Every entry in this file is a machine-learned estimate of what the listed functional would return, not a calculated or measured result. Some random noise has been added.

The predicted pair binding energy (energy of the isolated neutral defects minus that of the neutral pair) for TiO2 (P42/mnm) with the W_Ti substitutional defect sitting right next to one As atom in place of a host Ti atom, using surrogate HSE06, is 2.40 eV.
The surrogate HSE06 functional places the binding energy (drop in energy from two distant neutral defects to one neutral pair) for β-Ga2O3 with interstitial Al sitting right next to the Na interstitial at 0.24 eV.
For the nearest-neighbour configuration of one B atom in an interstitial position and a single Mn interstitial in zinc-blende CdTe, the pair stabilization energy (energy saved by combining two neutral defects into a neutral complex) expected from surrogate HSE06 is about 3.39 eV.
For the pair stabilization energy (energy saved by combining two neutral defects into a neutral complex) of the nearest-neighbour pair of the Sb-on-Al substitution and the C_As substitutional defect in zinc-blende AlAs, surrogate HSE06 yields 1.89 eV.
The surrogate HSE06 binding energy (energy released when two neutral defects form a neutral pair) for the Pd_i defect in the first coordination shell of a single Mn interstitial in zinc-blende GaSb is 0.96 eV.
